Within ML-HSE06, P40H24N2Ni2O10 (P-1) is found to have an estimated bandgap of 1.85 eV.

Within ML-HSE06 with spin-orbit coupling, AlIrSe3 (R3m) is found to have an estimated bandgap of 1.68 eV.

Within ML-DD-r²SCANH with spin-orbit coupling, ThCoBi (F-43m) is found to have an estimated bandgap of 0.75 eV.

Mg3HgTe4 (P-43m) was studied in ML-HSE06, where its estimated bandgap equals 1.97 eV.

Ag8Ge4TeSe4Bi7 (P1) was studied in ML-DD-r²SCANH with spin-orbit coupling, where its estimated bandgap equals 0.31 eV.

Sr7HgRu8F48 (P1) was studied in ML-HSE06, where its estimated bandgap equals 2.12 eV.

Within ML-HSE06, CsTi3F9 (P6/mmm) is found to have an estimated bandgap of 0.08 eV.

Within ML-HSE06, AgScSnSe3 (Pnma) is found to have an estimated bandgap of 1.44 eV.

Within ML-HSE06, Ba2NiAs2 (Cmc2_1) is found to have an estimated bandgap of 0.32 eV.

Within ML-HSE06, NaCaPdH3 (P6_3/mmc) is found to have an estimated bandgap of 1.78 eV.

NdEuFeAlO6 (P21) was studied in ML-HSE06 (remark: 4f levels left out), where its estimated bandgap equals 2.57 eV.

Within ML-HSE06, NaCl-type praseodymium arsenide (remark: 4f levels left out) is found to have an estimated bandgap of 0.00 eV.

Dy3H6C4Cl4O7 (P-1) was studied in ML-HSE06 (remark: 4f levels left out), where its estimated bandgap equals 5.93 eV.

K2NaGaF6 (I-42m) was studied in ML-DD-r²SCANH with spin-orbit coupling, where its estimated bandgap equals 11.26 eV.

Li2MgHfGeN4 (P3m1) was studied in ML-HSE06, where its estimated bandgap equals 2.02 eV.

Within ML-HSE06, LaSnOSe2 (P4/nmm) is found to have an estimated bandgap of 0.00 eV.

Lu3La13O24 (P1) was studied in ML-GW (G0W0 from r²SCAN), where its estimated bandgap equals 5.43 eV.

YGaTe3 (R3m) was studied in ML-DD-r²SCANH with spin-orbit coupling, where its estimated bandgap equals 0.74 eV.

Ba7Al14InGe8 (P4) was studied in ML-HSE06, where its estimated bandgap equals 0.00 eV.

Within ML-HSE06, Ca3AlSb3 (Pnma) is found to have an estimated bandgap of 0.72 eV.

Within ML-HSE06, AlTlGa3NO6 (Cmcm) is found to have an estimated bandgap of 2.54 eV.

Within ML-G0W0 with spin-orbit coupling, Na2SiSeS2 (Imm2) is found to have an estimated bandgap of 4.19 eV.

Within ML-DD-RSH-CAM with spin-orbit coupling, CsRb2Si3Te9 (I4/m) is found to have an estimated bandgap of 1.46 eV.

Li2SrCl4 (I-4) was studied in ML-HSE06, where its estimated bandgap equals 7.05 eV.

Within ML-HSE06, GeMoO4 (P2_12_12) is found to have an estimated bandgap of 1.37 eV.

Mg2Mn3NbS8 (I4/mmm) was studied in ML-HSE06, where its estimated bandgap equals 0.00 eV.

Ca3(PSe4)2 (R-3) was studied in ML-HSE06, where its estimated bandgap equals 2.31 eV.

Within ML-HSE06, Ra3Y2WO9 (P-3m1) is found to have an estimated bandgap of 3.97 eV.

Mg6Cd2InO9 (P1) was studied in ML-HSEsol, where its estimated bandgap equals 0.86 eV.

Hg15Cd16RhO16Se16 (P1) was studied in ML-HSE06, where its estimated bandgap equals 0.13 eV.

Cu4Zr3Te6 (C2/m) was studied in ML-HSE06, where its estimated bandgap equals 0.00 eV.

Bi3InTa12O36 (Cm) was studied in ML-HSE06, where its estimated bandgap equals 4.30 eV.